Estimates from a network trained on simulations for known or invented materials (not first-principles results):

According to ML-r2SCAN meta-GGA, Al and In on each other's sites in Yb3Al3In3Ga5Ni (R-3m) (charge: 0) has an energy to exchange two nearby atoms of 0.0 eV.
At the ML-r2SCAN meta-GGA level, amorphous Sb36Ge22Ga38Se4 (remark: a learned potential made the glass) shows a static dielectric constant of 25.
According to ML-r2SCAN meta-GGA, rhombohedral As8S3 (R32) has a shear modulus of 7 GPa.
According to ML-r2SCAN+rVV10, Rh(001) on ZrO2(−111) (baddeleyite structure) (remark: this method failed a lab check) has a work of separation of 1.7 J/m².
At the ML-r2SCAN+rVV10 level, the TiC(100)/1L-h-BN junction shows a unrelaxed work of separation of 0.4 J/m².
At the ML-r2SCAN meta-GGA level, monoclinic BAl7N8 (Cm) shows an electronic permittivity of 4.3.
According to an ML model of a dielectric-dependent hybrid + SOC, the β-(In0.125Ga0.875)2O3/β-(Al0.75Ga0.25)2O3 interface, strained to β-Al0.5Ga1.5O3 (001) (remark: this method failed a lab check) has an electron barrier from the first layer into the second of 1.5 eV.
At the ML-r2SCAN meta-GGA level, I-doped Rh at 900 K shows a free energy of segregation to grain boundaries of -1.3 eV.